compound  space group  system  method  ionization potential [eV]
SrGd2Ir2O7 (strontium gadolinium iridium oxide)  R32, #155  (01-12) facet  ML-DFT-r2SCAN  3.47
SrHfSnS5 (strontium hafnium tin sulfide)  P21/m, #11  (30-1) facet  ML-r²SCAN+rVV10  6.03
Cs3AgTe (cesium silver telluride)  P4/nmm, #129  (001) facet  ML-DFT-r2SCAN  2.70
La2Au2Th3O10 (lanthanum gold thorium oxide)  Cmce, #64  (100) facet  ML-DFT-r2SCAN  5.61
TlAlBr4 (thallium aluminum bromide)  Pnna, #52  (001) facet  ML-DFT-r2SCAN  7.30
Cs2MoO4  Pnma  (001) surface  ML-r²SCAN+rVV10  5.78
CoAlNOF6  Pnma, #62  (101) facet  ML-DFT-r2SCAN  6.99
KGdF4 (potassium gadolinium fluoride)  P63/mcm, #193  (10-11) facet  ML-DFT-r2SCAN  7.76